About these data: all values are estimated by a machine-learned model of the named method and are neither calculated nor measured. Some random noise has been added.

With ML-predicted r2SCAN, the interfacial dopant segregation energy for an extra Zn atom between lattice sites at the plane of contact between amorphous Lu0.8Nb0.2O1.7 and Ge(001) (remark: an idealized interface; a learned potential made the glass) is -2.5 eV.
For the Mn_i defect where ZrC meets Si(110) (remark: an idealized interface), the segregation energy (minimum dopant energy over interface sites minus its energy within the semiconductor) expected from ML-predicted r2SCAN is -1.88 eV.
We report the ML-predicted r2SCAN best-site segregation energy for an interface between Ir2Si and Ge(110) containing Ti at an interstitial site (remark: an idealized interface) as -3.23 eV.
Within the ML-predicted r2SCAN approximation, the minimum segregation energy (interface minus semiconductor interior, at the most favourable site) for the Nb interstitial at the Ge(110) face beneath a layer of Ni2Ge (remark: an idealized interface) takes the value about -3.2 eV.
The ML-predicted r2SCAN prediction for the solute segregation energy (energy with the dopant at its preferred interface site less that with it in the semiconductor) of an extra Na atom between lattice sites at the boundary between Si(110) and a film of NiSi2 (remark: an idealized interface) is about -0.61 eV.
When the Sn-on-Si substitution sitting between the PdSi film and the Si(110) surface (remark: an idealized interface) is treated with ML-predicted r2SCAN, the interfacial dopant segregation energy is about -0.3 eV.
Result for the ScPt3/Si(001) heterointerface hosting one Bi atom in place of a host Si atom (remark: an idealized interface), ML-predicted r2SCAN level, dopant segregation energy (positive if the dopant prefers the semiconductor interior to every interface site): -0.9 eV.
Method: ML-predicted r2SCAN; property: minimum segregation energy (interface minus semiconductor interior, at the most favourable site); structure: Pb on Si(110) with the Te-on-Si substitution at the interface (remark: an idealized interface); value: -2.42 eV.
The table lists the ML-predicted r2SCAN interfacial dopant segregation energy for interstitial Mo in the interfacial region of MgIn (relaxed from COD 1538230)/Si(001) (remark: an idealized interface) as -1.7 eV.
Estimated interfacial segregation energy for an extra Zr atom between lattice sites where Mo meets Si(110) (remark: an idealized interface) (ML-predicted r2SCAN): -3.2 eV.
In the ML-predicted r2SCAN description of substitutional Zn located at the Si(110)/NiSi2 boundary (remark: an idealized interface), the segregation energy (minimum dopant energy over interface sites minus its energy within the semiconductor) is -2.62 eV.
